Pb2OBr2 (P-3) by ML-DFT-r2SCAN => strongest infrared line 342 cm-1
tetragonal F1 Ge4 Na5 O16 Tb4 (I4̄) by ML-DFT-r2SCAN => strongest infrared line 732 cm-1